Within ML-r2SCAN, Mg₄K₃F₁₂ (Im3̄) (remark: without LO-TO splitting) is found to have a highest Γ-point phonon frequency of 488 cm^-1. Within ML-r²SCAN+rVV10, MnCoCa₃O₆ (R3̄c) is found to have an estimated energy gap of 1.44 eV. the a-ZnO₀.₇₃N₀.₁₈/4H-SiC heterojunction was studied in ML-r²SCAN with hybrid band edges (remark: a learned potential made the glass; this method failed a lab check), where its conduction-edge offset (insulator minus the semiconductor) equals -1.85 eV. Within ML-r2SCAN, Cd12GaAuSe4S10 (P-1) is found to have an average linear thermal expansion coefficient at 300 K of 5.6 ×10⁻⁶ K⁻¹.